Estimates, from a fitted model

# ML-estimated band gap [eV]; ML-estimated heat of formation [eV atom⁻¹]; ML-estimated fusion temperature [kelvin]; ML-estimated bulk modulus B [GPa]
TaNbN4 1.4 -0.82 1996 295
Ba2.97Sr0.03Bi2TeO9 2.3 -2.11 1589 102
Tl0.25Cs0.75AsS2 2.2 -0.66 720 15.5
Ca10Si16(B2S17)3 3.7 -1.17 1191 46.5
Sr0.95Ba0.05B2S4 3.7 -1.11 1166 38.5
GaN0.7As0.3 1.5 -0.47 1695 139
KBiTe2 0.58 -0.61 1030 28.4
NiO0.78F0.22 3.8 -1.37 2000 172
Li0.07Ag0.93GaSe2 1.8 -0.54 1108 51
Zn0.25Hg0.75SiSb2 (I-42d) 0.47 0.01 751 60
Ba2As0.62Sb1.38S5 1.8 -1.26 1141 31.6
Li4Cu9Y2.28Sb1.72S12 1.7 -0.92 1203 64
NaYb(SbSe3)2 0.76 -0.80 993 36.4
NaV2PS10 1.4 -0.67 790 18.7
Sn0.5Pb0.5Se 0.23 -0.46 1174 48.2
Ho2PbS4 1.9 -1.81 1702 67